A fitted model's guesses for materials that may not exist.

- tetragonal ScLiGe (1 0 1) (P4/nmm): ML-r2SCAN meta-GGA γ$_{surf}$ 1.0 J m⁻²
- cubic Sr$_{3}$SbN (Pm-3m), Ag interstitial: an ML model of the study of a defect (r2SCAN, against HSE06's band edges) (remark: further charges may be stable) ΔH$_{f}$ of the defect at E$_{F}$ = E$_{VBM}$ + E$_{g}$/2 in its most favorable growth limit 1.9 eV
- V$_{3}$Rh/Si(110) contact, with Te segregation: ML-r2SCAN with HSE06 band edges (remark: this method failed a lab check) n-SBH 0.4 eV
- monoclinic B$_{4}$C (Cm), Be incorporated on the B sublattice: an ML model of the study of a defect (r2SCAN, against HSE06's band edges) (remark: further charges may be stable) ΔH$_{f}$ of the defect at E$_{F}$ = E$_{VBM}$ + E$_{g}$/2 in its most favorable growth limit 0.5 eV